Properties predicted by machine learning for known or invented materials (not calculations):

| formula | space group | theory | remark | highest zone-center phonon frequency [cm-1] |
|---|---|---|---|---|
| Tc7ReCd7TlSr16O48 | P-1 | ML-r2SCAN | without LO-TO splitting | 784 |